| Crystal | Space group | Functional | D(E_F) [per eV per atom] |
|---|---|---|---|
| Cu2PdPt9 | #123 | ML-DFT (r2SCAN) | 0.94 |